ML estimates:

* tilasite (CaMgAsO4F), As-site vacancy: ML-HSE06 (remark: further charges may be stable) E(+/0) - E_VBM 3.11 eV
* Ba4As6O19 [I23], interstitial Ba: ML-HSE06 (remark: further charges may be stable) E(+/0) - E_VBM 3.05 eV
* GaInP2 [P-4m2, tetragonal], Nb-on-Ga substitution: ML-HSE06 (remark: further charges may be stable) E(+/0) - E_VBM 0.58 eV
* TcKO4 [I41/a, tetragonal], Cl-on-O substitution: ML-r2SCAN with HSE06 band edges (remark: further charges may be stable) E(+/0) - E_VBM 2.83 eV
* FrGaCr2O8 [C2/m], Ba on Fr's site: ML-HSE06 (remark: further charges may be stable) E(+/0) - E_VBM 2.55 eV
* WS2 [P63/mmc, hexagonal], Nb-on-W substitution: ML-r2SCAN+rVV10 with HSE06 band edges (remark: further charges may be stable) E(+/0) - E_VBM 0.01 eV
* In9Ga4BiP12 [R-3m], Se on Bi's site: ML-r2SCAN with HSE06 band edges (remark: further charges may be stable) E(+/0) - E_VBM 0.78 eV
* α-MgSO4, Li-on-Mg substitution: ML-DD-RSH-CAM (remark: further charges may be stable) E(+/0) - E_VBM 1.40 eV
* RbBS3 [P21/c], C on S's site: ML-HSE06 (remark: further charges may be stable) E(+/0) - E_VBM 0.92 eV
* B5AsN4 [P21, monoclinic], N-site vacancy: ML-DD-RSH-CAM (remark: further charges may be stable) E(+/0) - E_VBM 1.98 eV
* Bi2TiO5 [P31], Nb on Ti's site: ML-HSE06 (remark: further charges may be stable) E(+/0) - E_VBM 3.36 eV
* CdAs2 [I4122, tetragonal], O-on-As substitution: ML-DD-RSH-CAM (remark: further charges may be stable) E(+/0) - E_VBM 0.93 eV
* CdGaAlS4 [I-4], In on Cd's site: ML-r2SCAN+rVV10 with HSE06 band edges (remark: further charges may be stable) E(+/0) - E_VBM 2.93 eV
* Mg5CBi2 [C2/c, monoclinic], N-on-C substitution: ML-r2SCAN with HSE06 band edges (remark: further charges may be stable) E(+/0) - E_VBM 0.67 eV
* In7GeIrO8 [F-43m], Cl on O's site: ML-HSE06 (remark: further charges may be stable) E(+/0) - E_VBM 1.39 eV
* AgGaO2 [R-3m], Co on Ga's site: ML-DD-RSH-CAM (remark: further charges may be stable) E(+/0) - E_VBM 0.21 eV
* TiO2 [P21/c, monoclinic], In-on-Ti substitution: ML-HSE06 (remark: further charges may be stable) E(+/0) - E_VBM 0.25 eV
* SnCd2Te3 [R3m, rhombohedral], O-on-Te substitution: ML-r2SCAN+rVV10 with HSE06 band edges (remark: further charges may be stable) E(+/0) - E_VBM 0.01 eV
* GaLiAs [P-3m1, trigonal], Li-site vacancy: ML-HSE06 (remark: further charges may be stable) E(+/0) - E_VBM 0.01 eV
* CaC4O4 [I41/amd, tetragonal], C on the Ca site: ML-r2SCAN with HSE06 band edges (remark: further charges may be stable) E(+/0) - E_VBM 1.61 eV
* In2AgPS2 [I-4m2, tetragonal], In on the Ag site: ML-HSE06 (remark: further charges may be stable) E(+/0) - E_VBM 1.15 eV
* InBa3Se4Br [I4/mcm, tetragonal], Ta-on-In substitution: ML-HSE06 (remark: further charges may be stable) E(+/0) - E_VBM 2.31 eV
* ZnSiSbAs [Cc, monoclinic], Si on the Zn site: ML-r2SCAN+rVV10 with HSE06 band edges (remark: further charges may be stable) E(+/0) - E_VBM 0.90 eV
* AlCd2AgO4 [I-42m, tetragonal], Sm-on-Cd substitution: ML-HSE06 (remark: further charges may be stable; 4f levels left out) E(+/0) - E_VBM 1.32 eV
* CuErS2 [Pnma, orthorhombic], Mg-on-Cu substitution: ML-HSE06 (remark: further charges may be stable; 4f levels left out) E(+/0) - E_VBM 2.64 eV
* Cu3Y3Sb4 [I-43d, cubic], Bi-on-Sb substitution: ML-r2SCAN with HSE06 band edges (remark: further charges may be stable) E(+/0) - E_VBM 0.10 eV
* Fe2MgO6 [P42/mnm], interstitial Fe: ML-r2SCAN with HSE06 band edges (remark: further charges may be stable) E(+/0) - E_VBM 1.42 eV
* Al3GaP4 [P-43m, cubic], Si-on-Ga substitution: ML-r2SCAN with HSE06 band edges (remark: further charges may be stable) E(+/0) - E_VBM 2.22 eV
* Cd9Mg3Na2O14 [Cmmm, orthorhombic], Cd self-interstitial: ML-DD-RSH-CAM (remark: further charges may be stable) E(+/0) - E_VBM 2.03 eV
* CsAsF6 [R-3m, rhombohedral], F-site vacancy: ML-r2SCAN with HSE06 band edges (remark: further charges may be stable) E(+/0) - E_VBM 4.26 eV
* GaZn2AgO4 [I-42m, tetragonal], Sr-on-Ag substitution: ML-HSE06 (remark: further charges may be stable) E(+/0) - E_VBM 1.59 eV
* pabstite (SnBaSi3O9), Sb-on-Sn substitution: ML-r2SCAN with HSE06 band edges (remark: further charges may be stable) E(+/0) - E_VBM 4.43 eV